Estimated by a model fitted to DFT

[ML-estimated HSE06] alpha-quartz SiO2 [P3221], phosphorus replacing an oxygen atom next to selenium at an oxygen site (remark: shallow levels aren't counted): transition level above valence band (+1/0) = 3.58 eV
[surrogate HSE06] monoclinic ZrO2, F_O substitutional defect and interstitial C on neighbouring sites (remark: shallow levels aren't counted): location of ε(+1/-1) above the valence band edge = 3.3 eV